Ta3Sb15AuF3 (space group Cmcm)
functional: ML-HSE
estimated band gap: 0.07 eV

orthorhombic Lu3PoBiO5 (space group F222)
functional: ML-HSE
estimated band gap: 0.73 eV